Estimates, from a fitted model

For each compound: ML-estimated fundamental band gap [electron volts]; ML-estimated polycrystalline bulk modulus [GPa]; ML-estimated energy of formation [eV per atom]; ML-estimated thermal conductivity [W/(m K)]
R3c LiNb0.7Ta0.3O3 3.94 124 -2.8 3.5
I4/mcm CsPb2Cl0.5Br4.5 3.66 13.7 -1.3 0.27
Zr3Cd3CrF20 4.32 40.6 -3.3 1.8
CsNaHo2Se4 2.91 40.8 -1.9 1.6
Na4Cu4Cl10O 2.30 21.0 -1.3 1.0
LiAlS2 4.84 50 -1.5 10
Tl2VNaS4 1.86 25.8 -0.77 0.51
GdGaSi2O7 6.54 146 -3.2 3.0
CaAgBr3 4.04 24.2 -1.6 0.50
MnSe1.98S0.02 1.55 54 -0.60 2.4
Nd0.9Eu0.1PO4 6.30 133 -3.4 3.6
Ti0.1Sn0.9O2 3.91 207 -2.1 26
Ba3B1.95Sb0.05S6 3.10 34.3 -1.6 1.0
SeO 3.07 18.6 -0.55 3.7
ScBr3Cl6 2.64 8.5 -1.1 1.0
Ba1.724H2.447I0.75Cl0.25 3.07 26.6 -1.2 1.5
Ca3.2Sm0.8Bi3 0.25 40.5 -1.0 1.1
Sr5Ca10In6Se6S18 2.83 48.9 -1.8 1.0
Bi2Te2.71Se0.29 0.21 36.6 -0.17 1.1
Cu1.85Zn0.66Cd0.44Sn0.94Ge0.06S4.1 1.44 69 -0.56 2.7
In8Te11.2S3.8 1.21 26.0 -0.39 0.63
YbIrO4 0.46 192 -2.0 5.6
VCdLiO4 3.18 84 -2.2 3.0
Sr3Fe2O5I2 1.84 66 -2.3 3.3